Surrogate-model predictions

1. 3C-SiC in F-43m, S_C-Te_Si complex: surrogate HSE06 binding energy (positive if they attract) (S_C(+2) + Te_Si(+2) + 2 e⁻ → S_C–Te_Si(+2)) -0.82 eV
2. bixbyite In2O3 in Ia-3, Hf_In-V_In complex: surrogate HSE06 complex binding energy for total charge -2 1.51 eV
3. BN, interstitial Cu, q = +2, zinc-blende: estimated HSE06 migration barrier 1.4 eV
4. diamond cubic Si in Fd-3m, substitutional Cl on the Si site in the first coordination shell of an interstitial Cu atom: surrogate HSE06 association energy for Cl_Si(+1) + Cu_i(+1) → Cl_Si–Cu_i(+2) 0.6 eV
5. monoclinic HfO2, Mo-on-Hf substitution and S substituting for O on neighbouring sites: ML-predicted HSE06 (remark: shallow levels aren't counted) thermodynamic charge transition level (+6/+4) from the valence band 1.09 eV
6. wurtzite AlN, nearest-neighbor pair of a Na interstitial and a Ti atom occupying an Al site: estimated HSE06 binding energy of the 0 complex 1.14 eV
7. cubic GaAs, nearest-neighbour configuration of substitutional O on the As site and interstitial Ni: estimated HSE06 (remark: shallow levels aren't counted) thermodynamic charge transition level (+1/-1) from the valence band 0.9 eV
8. tetragonal zirconia, interstitial vanadium diffusion, 3+ charge state: ML-estimated HSE06 migration barrier 2.16 eV
9. β-Ga2O3 in C2/m, sodium atom at an interstitial site beside phosphorus replacing a gallium atom: ML-estimated HSE06 binding energy for all-neutral constituents 0.38 eV
10. zinc-blende AlAs, As-site C with an adjacent As vacancy [-2]: surrogate HSE06 hopping barrier for long-range diffusion 2.57 eV
11. θ-Al2O3, nearest-neighbour pair of N occupying one O site and substitutional S on the O site: ML-predicted HSE06 charge-neutral pair binding energy 0.29 eV
12. wurtzite ZnO, complex of Cu at a site normally held by Zn and the As_Zn substitutional defect at nearest-neighbour separation: ML-estimated HSE06 binding energy (positive if they attract) (between neutral defects) 0.59 eV
13. wurtzite BeO, first-neighbour pair formed by the Y-on-Be substitution and the B_Be substitutional defect: ML-predicted HSE06 association energy for B_Be(-1) + Y_Be(-1) → B_Be–Y_Be(-2) 3.04 eV
14. wurtzite GaN, nearest-neighbour configuration of a single Zr atom replacing Ga and the Cl_i defect: estimated HSE06 (remark: shallow levels aren't counted) thermodynamic charge transition level (+1/0) from the valence band 2.06 eV
15. In0.5Ga0.5As, with In and Ga in alternate (001) planes (the real alloy is mostly random), nearest-neighbor pair of substitutional Li on the Ga sublattice and F on the As site: surrogate HSE06 energy gain upon F_As(+2) + Li_Ga(-2) → F_As–Li_Ga(0) 2.2 eV
16. orthorhombic Si2N2O, W replacing a Si atom paired with a F interstitial: surrogate HSE06 (remark: shallow levels aren't counted) transition level above valence band (-1/-2) 6.08 eV
17. zinc-blende ZnSe, 0 state of the Si_Zn–V_Zn complex: surrogate r2SCAN kinetic barrier to long-range diffusion 1.95 eV
18. alpha-quartz SiO2 in P3221, Al substituting for Si and C at an interstitial site side by side: ML-predicted HSE06 (remark: shallow levels aren't counted) transition level above valence band (-1/-3) 6.54 eV
19. ceria (CeO2) in Fm-3m, substitutional N on the O sublattice paired with W substituting for Ce: ML-predicted HSE06 (remark: shallow levels aren't counted) +6/+5 ionization level above the VBM 1.05 eV
20. β-Si3N4, nearest-neighbour pair of one Nb atom in place of a host Si atom and a single Cr interstitial: ML-predicted HSE06 binding energy (positive if they attract) (Nb_Si(-1) + Cr_i(-1) → Nb_Si–Cr_i(-2)) 1.5 eV
21. InP in F-43m, migration of interstitial I, zinc-blende, charge -1: estimated r2SCAN migration barrier 0.91 eV
22. diamond-cubic Ge in Fd-3m, nearest-neighbor pair of an In_Ge substitution and an Al atom occupying a Ge site: estimated HSE06 binding energy (positive if they attract) (between neutral defects) -0.12 eV
23. zinc-blende SiGe, Y on Ge's site next to interstitial Cu, an ordered alloy: surrogate HSE06 (remark: shallow levels aren't counted) location of ε(+1/0) above the valence band edge 0.06 eV
24. zinc-blende ZnS in F-43m, Cl on S's site next to Re on Zn's site: ML-HSE06 binding energy of the +2 complex -0.38 eV